Estimates, from a fitted model

# ML-estimated bulk modulus [GPa]; ML-estimated volume per atom [Å³/atom]
LiGaSi₃O₈, 76, 12.48
Ru₂C, 309, 11.18
Mg₂.₈₅Mn₀.₁₅As₂, 54, 22.4
Mn₂O₅Se, 74, 13.01
Ni₂Ge₃S₃, 89, 16.73
CsHo₇Se₁₁, 48.1, 28.6
LuPd₂, 142, 17.68
In₂Sn₂O₇, 202, 11.96
Cr₂Pt, 216, 13.38
PbBi₀.₉Sb₀.₁O₂Br, 48.5, 20.5
Ca₂N₃, 76, 14.71
NaAlGe₂O₆, 115, 10.94
Ba4Sb2S, 31.9, 38.2
Ca₀.₃₄Nb₁.₆₆O₄, 176, 12.42
CdSc2O6, 165, 11.61
CrOCl₀.₉₄Br₀.₀₆, 29.5, 16.12